Surrogate-model predictions

compound; method; remark; W_sep [J/m²]
orthorhombic Na2PtO2(001) on monoclinic Sr2B2O5(001); surrogate r2SCAN+rVV10; -; 0.84
cubic Mo3Si(100) on cubic FeSi(100); surrogate r2SCAN+rVV10; this method failed a lab check: work of separation; 4.23
I4/mmm K2MgH4(001) on I4/mcm AgAuF4(100); surrogate r2SCAN+rVV10; -; 0.8
CsCl-type YbPd(110) on orthorhombic TiGe2(010); surrogate r2SCAN+rVV10; -; 2.11
P-6m2 WC(10-10) on P-43n Ag3PO4(110); surrogate r2SCAN+rVV10; this method failed a lab check: work of separation; 1.51
rhombohedral KSmS2(10-14) on tetragonal CuInSe2(110); surrogate r2SCAN+rVV10; -; 0.54
P4/mmm BaNb4O6(001) on Fd-3m C(100); surrogate r2SCAN+rVV10; this method failed a lab check: work of separation; 3.26
P213 RhSi(110) on Pbcn AlTaO4(010); surrogate r2SCAN+rVV10; this method failed a lab check: work of separation; 1.12
P63/mmc ScTe(10-11) on Fm-3m Ag(100); surrogate r2SCAN+rVV10; -; 1.66
hexagonal Mg(10-10) on FeB-type ZrGe(110); surrogate r2SCAN+rVV10; -; 1.58
Nb(110) in contact with Ti-terminated Ti3SiC2(0001) (312 MAX structure); surrogate r2SCAN+rVV10; this method has passed no lab check, and failed one on pairs that react; 4.44
hexagonal SrPd5(0001) on rhombohedral InSe(0001); surrogate r2SCAN+rVV10; this method failed a lab check: work of separation; 1.16
Fe2P-type Pd2Si(10-10) on cubic YH2(110); surrogate r2SCAN+rVV10; -; 2.09
cubic CoAl(100) on tetragonal Dy2O2Te(103); surrogate r2SCAN+rVV10; this method failed a lab check: work of separation; 2.26
CuPd(110) in contact with NaTaO3(001) (orthorhombic perovskite structure); surrogate r2SCAN+rVV10; this method failed a lab check: a work of adhesion's change between two substrates; 1.09
Pm-3m ScPd3(110) on Pnma Sb2S3(100); surrogate r2SCAN+rVV10; this method failed a lab check: work of separation; 1.56
tetragonal Mo2N(001) on cubic V3Ge(100); surrogate r2SCAN+rVV10; -; 3.89
cubic TiC(100) on cubic TiPtSn(110); surrogate r2SCAN+rVV10; this method failed a lab check: work of separation; 2.31
orthorhombic GdAlO3(110) on orthorhombic RuAs2(010); surrogate r2SCAN+rVV10; -; 1.02
monoclinic Ti8Se3(001) on cubic TiIr3(110); surrogate r2SCAN+rVV10; -; 4.78
tetragonal CuInSe2(110) on trigonal CaMg2N2(10-11); surrogate r2SCAN+rVV10; -; 0.72
tetragonal Hf2Ge(101) on rhombohedral Bi(01-15); surrogate r2SCAN+rVV10; -; 1.68
P63/mmc NiSb(10-11) on Pna21 ZnCl2(100); surrogate r2SCAN+rVV10; this method failed a lab check: work of separation; 1.11
tetragonal HfSiS(001) on A15 W(100); surrogate r2SCAN+rVV10; -; 2.62